Surrogate-model predictions

According to ML-r²SCAN+rVV10, NiSi(001) on top of CaWO₄(001) (remark: this method failed a lab check: work of separation) has a work of separation of 0.75 J/m².